| Crystal | Symmetry | Theory | Hole DOS effective mass [m_e] |
|---|---|---|---|
| K₂Mn₂SbP | No. 99 | ML-r2SCAN+rVV10 | 2.63 |